Predictions of a model fitted to DFT for known or invented materials (not calculations).

The (11-20) surface of YAuO2 [R-3m] (from the bulk band edges) was studied in ML-r2SCAN meta-GGA, where its valence band maximum below the vacuum level equals 4.39 eV.

Ba2TiSiP4 (110) [Cmc21, orthorhombic] (from the bulk band edges) was studied in ML-HSE06 hybrid DFT, where its valence band maximum below the vacuum level equals 3.87 eV.